Approximate values from a learned model for known or invented materials:

Nb2AlC on CdTe(001); ML-r2SCAN meta-GGA; interfacial energy σ 0.47 J/m2
MoIr$_3$ on a c-BN(001) substrate; ML-r2SCAN meta-GGA; interfacial energy σ 4.55 J/m2
Pt$_2$Ga$_3$ on a CdSe(0001) substrate; ML-r2SCAN meta-GGA; interfacial energy σ 0.69 J/m2
Ta$_2$AlC on a 6H-SiC(000$\bar{1}$) substrate; ML-r2SCAN meta-GGA; interfacial energy σ 0.50 J/m2
TiRh$_3$ on a ZnS(110) substrate; ML-r2SCAN meta-GGA; interfacial energy σ 0.63 J/m2
Sc3CoC4 on Si(001), with segregated La; ML-r2SCAN meta-GGA; interfacial energy σ 0.11 J/m2
Tl on a ZnTe(001) substrate; ML-r2SCAN meta-GGA; interfacial energy σ 0.17 J/m2
Rh$_2$Si on a ZnO(10$\bar{1}$0) substrate; ML-r2SCAN meta-GGA; interfacial energy σ 1.25 J/m2
PdAs$_2$ on a GaSb(001) substrate; ML-r2SCAN meta-GGA; interfacial energy σ 0.66 J/m2
ZrGe on an AlAs(110) substrate; ML-r2SCAN meta-GGA; interfacial energy σ 0.73 J/m2
NbN on a SiGe(110) substrate; ML-r2SCAN meta-GGA; interfacial energy σ 0.73 J/m2
Y5Sn3 on ZnO(000-1); ML-r2SCAN meta-GGA; interfacial energy σ -4.37 J/m2
Cu2Sb on AlGaAs2(110); ML-r2SCAN meta-GGA; interfacial energy σ 0.76 J/m2
RhTe on an In$_2$AsP(110) substrate; ML-r2SCAN meta-GGA; interfacial energy σ 0.30 J/m2
BaSi on a SiGe(110) substrate; ML-r2SCAN meta-GGA; interfacial energy σ 0.37 J/m2
ScNiGa$_2$ on an AlGaSb$_2$(001) substrate; ML-r2SCAN meta-GGA; interfacial energy σ 0.67 J/m2
ZrNi$_2$Si$_2$ on an AlAs(110) substrate; ML-r2SCAN meta-GGA; interfacial energy σ 1.29 J/m2
RhPb$_2$ on a 6H-SiC(000$\bar{1}$) substrate; ML-r2SCAN meta-GGA; interfacial energy σ 1.06 J/m2
Y$_3$Au$_2$ on a CdS(0001) substrate; ML-r2SCAN meta-GGA; interfacial energy σ -2.43 J/m2
LaIr$_5$ on a CdZnTe$_2$(001) substrate; ML-r2SCAN meta-GGA; interfacial energy σ -0.45 J/m2
TiNi on a Ga$_2$AsP(001) substrate; ML-r2SCAN meta-GGA; interfacial energy σ 0.06 J/m2
ScSe on a ZnTe(110) substrate; ML-r2SCAN meta-GGA; interfacial energy σ -0.08 J/m2
V$_3$B$_2$ on a 6H-SiC(0001) substrate; ML-r2SCAN meta-GGA; interfacial energy σ 2.70 J/m2
Ni$_2$In$_3$ on a ZnSe(001) substrate; ML-r2SCAN meta-GGA; interfacial energy σ 0.76 J/m2
Hf$_5$Sn$_3$ on an α-Ga$_2$O$_3$(11$\bar{2}$0) substrate; ML-r2SCAN meta-GGA; interfacial energy σ -4.11 J/m2
Pt3Ga on CdS(000-1); ML-r2SCAN meta-GGA; interfacial energy σ 0.87 J/m2
Ni$_4$B$_3$ on an InGaP$_2$(001) substrate; ML-r2SCAN meta-GGA; interfacial energy σ 1.04 J/m2
Y$_3$Ge$_5$ on a CdZnTe$_2$(001) substrate; ML-r2SCAN meta-GGA; interfacial energy σ -0.25 J/m2
Cd on a GaSb(001) substrate; ML-r2SCAN meta-GGA; interfacial energy σ 0.43 J/m2
MoIr on a GaN(0001) substrate; ML-r2SCAN meta-GGA; interfacial energy σ 2.05 J/m2
Mo3S4 on Si(111); ML-r2SCAN meta-GGA; interfacial energy σ 0.66 J/m2
Lu$_5$Si$_3$ on a Si(111) substrate; ML-r2SCAN meta-GGA; interfacial energy σ 0.76 J/m2